Learned estimates of DFT results for possibly hypothetical materials (not simulated directly).

[ML-r²SCAN] Hf2CuMn3Ge4 [P-4m2, tetragonal]: D_calc = 9 g/cm³
[ML-r²SCAN+rVV10] Hf3SbS8 [R-3m, rhombohedral]: Young's modulus = 52 GPa
[ML-r²SCAN+rVV10] KLaIn4I8 [I-4, tetragonal]: energy of the next conduction band above the lowest one = 0.0 eV
[ML-r²SCAN] HfZrGe4 [Amm2]: L* = 79
[ML-r²SCAN] Sc2AsP [P63/mmc, hexagonal] (remark: probably metallic, and in good metals electrons carry most of the heat): κ_min = 1.1 W m-1 K-1
[ML-r²SCAN+rVV10 shifted to the HSE06 gap] Y3InSe6 [Cmc21]: birefringence in the long-wavelength limit = 0.09
[ML-r²SCAN] VMoTi2 [P4mm, tetragonal]: atomisation energy per atom = 5.0 eV atom⁻¹
[ML-r²SCAN] Cr3N2 [Cmcm, orthorhombic]: highest spin moment in any atom-centred sphere = 2.2 μ_B
[ML-r²SCAN+rVV10] ThSb [P4/mmm, tetragonal]: lowest plasmon energy = 14 eV
[ML-HSE06] ZrTeI6 [C2/m, monoclinic]: estimated smallest direct band-gap energy E_g,dir = 2.1 eV
[ML-r²SCAN+U] Sr3Th2SnO9 [P-3m1]: Young's modulus = 157 GPa
[ML-r²SCAN+rVV10] Cu(111)/B-terminated NbB2(0001) (aluminium diboride structure) interface (remark: this method failed a lab check): contact angle (CA) = 32 °
[ML-r²SCAN] Y3Mg3PtNiAl [P-6, hexagonal]: elastic stiffness C11 = 97 GPa
[ML-r²SCAN+U shifted to the HSE06 gap] Ni4Nb2O9 [P-3c1, trigonal]: n(E ⊥ c) at 589 nm = 2.3
[ML-r²SCAN+rVV10] RaIn2Sb2O [P4/mmm, tetragonal]: density of states at the Fermi level = 0.12 per eV per atom
[ML-r²SCAN] La3Au2Ir [Cmmm, orthorhombic]: D_calc = 11 g/cm³